compound & space group & system & theory & remark & result \\
\hline
hexagonal tungsten disulfide (0001) on orthorhombic disilicon dinitride oxide (110) & - & - & ML-r2SCAN+rVV10 & this method failed a lab check & work of separation 0.4 J/m² \\
USi$_{3}$Te$_{6}$ & R-3 & - & ML-HSE06+D3 & - & predicted band gap 1.4 eV \\
LiGd$_{4}$H$_{3}$Br$_{8}$ & Pm & - & ML-r2SCAN & - & electronic permittivity by r2SCAN 5.6 \\
Cs2K2OsO4 & C2/m & - & ML-GW (G0W0 from r2SCAN) & - & predicted band gap 2.4 eV \\
ordered InAs$_{0.125}$P$_{0.875}$ & F-43m & - & ML-r2SCAN and r2SCAN+rVV10 & - & static dielectric constant 13 \\
HfGaSi & Cmcm & (010) surface & ML-r2SCAN & - & surface energy 1.4 J/m² \\
amorphous scandium oxynitride (ScO$_{1.091}$N$_{0.273}$) & - & - & ML-r2SCAN & a learned potential made the glass & predicted gap with tail states 3.0 eV \\
SrTiO3/Y0.5Bi0.5GaO3 on K0.5Na0.5Ta0.5Nb0.5O3(001) & - & - & an ML model of a dielectric-dependent hybrid+SOC & this method failed a lab check & hole barrier from the first layer into the second -0.7 eV \\